Surrogate-model predictions

With ML-estimated r²SCAN, we obtain for Cu migration by the interstitial mechanism in GaSb (space group F-43m) (zinc-blende, charge 0) a migration barrier of 0.26 eV.
With ML-HSE, we obtain for Ga on O's site next to Y on Si's site in ZrSiO4 (space group I41/amd) (remark: shallow levels aren't counted) a transition level below conduction band (0/-1) of 2.53 eV.
With ML-estimated HSE, we obtain for the complex formed by interstitial vanadium and potassium on the gallium site in GaN a binding energy (positive if they attract) (Fermi level at mid-gap) of 2.95 eV.
Calculations on Ti on In's site next to Ti on In's site in bixbyite In2O3 (space group Ia-3) with ML-estimated HSE yield a binding energy (positive if they attract) (Ti_In(+1) + Ti_In(+1) → Ti_In–Ti_In(+2)) of -0.25 eV.
Calculations on Pt on Ge's site next to interstitial O in diamond-cubic Ge (space group Fd-3m) with estimated HSE yield a binding energy (positive if they attract) (Pt_Ge(-1) + O_i(0) → Pt_Ge–O_i(-1)) of 0.48 eV.
With estimated r²SCAN, we obtain for Br_i migration in TiO2 (space group No. 141) (anatase, +3 charge state) a migration barrier of 1.27 eV.
With surrogate HSE, we obtain for the complex formed by a sulfur monovacancy and manganese on the tungsten site in 2H-WS2 (remark: shallow levels aren't counted) a transition level above valence band (0/-1) of 0.84 eV.
Calculations on the complex formed by phosphorus on the oxygen site and carbon on the oxygen site in hexagonal La2O3 (space group No. 164) with ML-estimated HSE yield a binding energy (positive if they attract) (between neutral defects) of 2.36 eV.
Calculations on Nb on Zn's site next to interstitial Zn in wurtzite ZnO (space group P63mc) with ML-HSE (remark: shallow levels aren't counted) yield a transition level above valence band (+2/+1) of 2.27 eV.
With surrogate HSE, we obtain for P_i migration in SiO2 (space group No. 154) (α-quartz, neutral) a migration barrier of 1.08 eV.
With surrogate HSE, we obtain for N_i migration in SnO2 (space group No. 136) (rutile, -1 charge state) a migration barrier of 1.73 eV.
With ML-predicted r²SCAN, we obtain for Sr migration by the vacancy mechanism in C (space group Fd-3m) (diamond-cubic, on C's site, paired with a vacancy of C, charge 0) a migration barrier of 9.42 eV.
With estimated HSE, we obtain for the complex formed by interstitial nitrogen and interstitial chromium in beta-Ga2O3 a binding energy (positive if they attract) (Cr_i(+1) + N_i(0) → Cr_i–N_i(+1)) of 1.67 eV.
With ML-predicted r²SCAN, we obtain for silicon-vacancy-assisted migration of silicon-site iodine in TiSi2 (space group No. 70) (C54) a migration barrier of 1.19 eV.
Calculations on Ga on Si's site next to vanadium (V, which isn't a vacancy) on Si's site in 4H-SiC (space group P63mc) with ML-estimated HSE (remark: shallow levels aren't counted) yield a transition level below conduction band (0/-1) of 1.57 eV.
With ML-estimated HSE, we obtain for the complex formed by gallium on the tungsten site and fluorine on the selenium site in 2H-WSe2 (space group No. 194) a binding energy (positive if they attract) (Fermi level at mid-gap) of 1.72 eV.
Calculations on Te_i migration in InGaZnO4 (space group No. 10) (ordered crystalline, +2 charge state) with surrogate r²SCAN yield a migration barrier of 1.21 eV.
Calculations on the complex formed by interstitial sodium and sodium on the boron site in h-BN with surrogate HSE yield a binding energy (positive if they attract) (Na_B(0) + Na_i(+1) → Na_B–Na_i(+1)) of 1.57 eV.
Calculations on Ta_i migration in CdTe (+2 charge state) with estimated r²SCAN yield a migration barrier of 1.19 eV.
With ML-HSE, we obtain for the complex formed by lutetium on the aluminum site and calcium on the aluminum site in AlN a binding energy (positive if they attract) (Ca_Al(+1) + Lu_Al(0) → Ca_Al–Lu_Al(+1)) of 0.05 eV.
Calculations on La migration by the interstitial mechanism in BAs (space group F-43m) (zinc-blende, charge +3) with ML-estimated HSE yield a migration barrier of 2.38 eV.
Calculations on C on Se's site next to a vacancy of Zn in zinc-blende ZnSe (space group F-43m) with surrogate HSE (remark: shallow levels aren't counted) yield a transition level above valence band (+2/0) of 0.47 eV.
With estimated HSE, we obtain for the complex formed by substitutional aluminum and substitutional silver in Si (remark: shallow levels aren't counted) a transition level above valence band (0/-1) of 0.62 eV.
With ML-predicted HSE, we obtain for the complex formed by interstitial nitrogen and an oxygen monovacancy in monoclinic HfO2 a binding energy (positive if they attract) (between neutral defects) of 3.41 eV.
With ML-HSE, we obtain for the complex formed by interstitial nickel and antisite indium on the gallium sublattice in CuAu-type InGaAs2 (atomically ordered alloy) a binding energy (positive if they attract) (In_Ga(0) + Ni_i(+2) → In_Ga–Ni_i(+2)) of 0.04 eV.
With ML-estimated HSE, we obtain for the complex formed by iron on the aluminum site and carbon on the aluminum site in α-Al2O3 (space group No. 167) (remark: shallow levels aren't counted) a transition level above valence band (-4/-5) of 7.3 eV.
With surrogate HSE, we obtain for the complex formed by interstitial cobalt and interstitial chlorine in α-quartz GeO2 (space group No. 152) a binding energy (positive if they attract) (Fermi level at the host's own trapped hole's level) of -1.14 eV.
Calculations on the complex formed by selenium on the oxygen site and gallium on the zirconium site in monoclinic ZrO2 (space group No. 14) with surrogate HSE (remark: shallow levels aren't counted) yield a transition level above valence band (+1/-1) of 2 eV.
With ML-HSE, we obtain for W_i migration in Y2O3 (space group No. 206) (bixbyite, neutral) a migration barrier of 2.01 eV.
With surrogate HSE, we obtain for Bi_i migration in CaF2 (space group No. 225) (fluorite-type, +5 charge state) a migration barrier of 2.92 eV.
With ML-r²SCAN, we obtain for Ta migration by the interstitial mechanism in GaAs (space group F-43m) (zinc-blende, charge +2) a migration barrier of 1.9 eV.
With surrogate HSE, we obtain for beryllium-vacancy-assisted migration of beryllium-site niobium in BeO (space group No. 186) (wurtzite, -2 charge state) a migration barrier of 2.4 eV.